Estimated by a model fitted to DFT

At the ML-estimated HSE06 level, an extra Fe atom between lattice sites paired with one Ca atom in place of a host Ga atom at nearest-neighbour distance in wurtzite GaN (space group P63mc) shows a binding energy for E_F pinned at the valence band's top of 1.28 eV.

At the surrogate HSE06 level, Sr on Al's site next to Te on N's site in wurtzite AlN shows a complex binding energy, Sr_Al(+1) + Te_N(+2) → Sr_Al–Te_N(+3) of 1.95 eV.

According to ML-estimated HSE06, Hf on Si's site next to Zn on Si's site in α-quartz SiO2 has an energy lowering upon pairing, Hf_Si(0) + Zn_Si(-1) → Hf_Si–Zn_Si(-1) of 0.42 eV.

According to ML-estimated HSE06, a nearest-neighbor pair of Ti in place of one Sn atom and C substituting for O in litharge-type SnO has a binding energy evaluated at the valence band's top of 0.46 eV.

At the ML-estimated HSE06 level, As on the N site paired with C substituting for N in Si2N2O (space group Cmc21) shows an energy lowering upon pairing, As_N(+2) + C_N(0) → As_N–C_N(+2) of 1.24 eV.

At the ML-HSE06 level, a nearest-neighbor pair of niobium at a lanthanum site and magnesium on the lanthanum site in rhombohedral LaAlO3 (space group R-3c) shows an association energy for Mg_La(-1) + Nb_La(0) → Mg_La–Nb_La(-1) of 0.15 eV.

At the ML-estimated HSE06 level, the Ca_Sn-Zn_Sn pair in rutile SnO2 shows a binding energy of the pair in charge state +1 of 1.41 eV.

According to estimated HSE06, the first-neighbour pair formed by the As-on-C substitution and one C atom in place of a host Si atom in 4H-SiC (space group P63mc) has a defect-pair binding energy for As_C(+1) + C_Si(0) + 2 e⁻ → As_C–C_Si(-1) of 1.47 eV.

At the ML-predicted HSE06 level, a Mg_Si substitution next to a K interstitial in silicon shows an energy released by the reaction Mg_Si(0) + K_i(+1) → Mg_Si–K_i(+1) of 0.66 eV.

At the ML-estimated DFT-HSE06 level, a substitutional phosphorus impurity at the sulfur site paired with vanadium at an interstitial site in 2H-MoS2 (space group P6_3/mmc) shows an E_bind ((P_S-vanadium_i) (q = 0) formed from P_S (q = -1) + vanadium_i (q = +1), positive = bound) of 0.78 eV.

According to ML-estimated HSE06, nitrogen on the carbon site paired with a Na_C substitution in diamond has a fixed-charge binding energy for N_C(+1) + Na_C(-1) → N_C–Na_C(0) of 4.5 eV.

At the ML-HSE06 level, the Ag_Y-N_O complex in cubic Y2O3 (space group Ia-3) shows a defect-pair binding energy for Ag_Y(0) + N_O(+2) → Ag_Y–N_O(+2) of 3.5 eV.